Task: estimate the ML-r²SCAN+rVV10 result for CuI2 (2L) (remark: this method failed a lab check).
Answer: interlayer separation energy 0.241 J/m2

Task: estimate the ML-r2SCAN meta-GGA result for Sc2Pd3Ga (P-3m1).
Answer: unscreened plasma frequency 4.31 eV

Q: What does ML-r2SCAN meta-GGA give for BaZnPd2Ga2 (Cm)?
A: The B0 is 66 GPa.

Q: What does ML-r2SCAN meta-GGA give for Sn and Sc on each other's sites in Sc2Sn2O5 (C2/c) (charge: 0)?
A: The energy required to interchange two atoms on nearby lattice sites is 1.87 eV.

Q: What does ML-r2SCAN meta-GGA give for LaLu3Nb4O16 (C2/c) (remark: without LO-TO splitting)?
A: The highest phonon wavenumber at q = 0 (without LO–TO splitting) is 821 1/cm.

Q: What does ML-r2SCAN meta-GGA give for Y2Pd3AgGe4 (P-4m2)?
A: The G is 30.4 GPa.

Q: What does ML-r2SCAN meta-GGA give for NiIr2Se4 (Fd-3m, no. 227)?
A: The G is 41.6 GPa.

Task: estimate the ML-r²SCAN with HSE06 band edges result for TiGa3 deposited on SiGe(110) (remark: this method failed a lab check).
Answer: n-type Schottky barrier 0.63 eV